Estimates for ideal, clean interfaces

an AuSn(101̄0)/trigonal La₂O₃(0001) junction was studied in surrogate r2SCAN+rVV10 (remark: this method failed a lab check: work of separation), where its interface separation energy equals 0.58 J/m². Within surrogate r2SCAN+rVV10, a triclinic HfZrO₄(001) [baddeleyite (001)]/BeSe(100) junction is found to have an interface separation energy of 2.28 J/m².